# ML estimates for possibly hypothetical materials

Formula  Space group  Functional  Remark  Result
amorphous HfSiO4 with a crystalline Ta3Mg metal gate  -  ML-r²SCAN  a learned potential made the glass; this method failed a lab check  WF_eff 3.94 eV
Al0.89W0.06Nb0.05Ox glass  -  ML-r²SCAN+rVV10  a learned potential made the glass  density ρ 3.71 g/cm³
Au1 Ni1 Sc1 Sr1  P4/m  ML-r²SCAN  -  plasma frequency ωp 3.21 eV
AlP/MgS0.8125Se0.1875 on In0.125Al0.875As(001)  -  ML-HSE06+SOC  this method failed a lab check  valence-band offset (AlP minus MgS0.8125Se0.1875) 1.56 eV